Estimates for ideal, clean interfaces

According to surrogate r²SCAN+rVV10, orthorhombic TiGe2(010) grown on NaCl-type InTe(111) has a work of separation W_sep of 1.15 J/m^2. At the surrogate r²SCAN+rVV10 level, orthorhombic MoGe2(101) grown on face-centered cubic Ac(111) shows a work of separation W_sep of 2.75 J/m^2. According to surrogate r²SCAN+rVV10, K(110) in contact with B-terminated VB2(0001) (aluminium diboride structure) (remark: this method has passed no lab check, and failed one on pairs that react) has a work of separation W_sep of 1.62 J/m^2. According to surrogate r²SCAN+rVV10, Na(110) in contact with Ga2O3(0001) (corundum structure) (remark: this method failed a lab check: a work of adhesion's change between two substrates) has a work of separation W_sep of 1.5 J/m^2. According to surrogate r²SCAN+rVV10, Fm-3m HoTe(100) on P63/mmc Cr2AlC(0001) has a work of separation W_sep of 2.35 J/m^2. According to surrogate r²SCAN+rVV10, P63/mmc AuSn(0001) on C2/m Hf2Te(001) has a work of separation W_sep of 1.44 J/m^2. According to surrogate r²SCAN+rVV10, CuAu-I-type MnPt(101) grown on tetragonal SnO2(101) (remark: this method failed a lab check: work of separation) has a work of separation W_sep of 2.47 J/m^2. At the surrogate r²SCAN+rVV10 level, Cu(111) in contact with Mg-terminated KMgF3(001) (cubic perovskite structure) (remark: this method failed a lab check: a work of adhesion's change between two substrates) shows a work of separation W_sep of 0.47 J/m^2.